FrZr₂CaTe₂ (space group P3̄m1); ML-r2SCAN+rVV10; estimated VBM–CBM gap 0.00 eV
(SiO₂)₀.₅₂₄(Y₂O₃)₀.₂₂(TiO₂)₀.₂₅₆ glass; ML-DFT-r2SCAN (remark: a learned potential made the glass); energy of formation (E_form) -3.29 eV/atom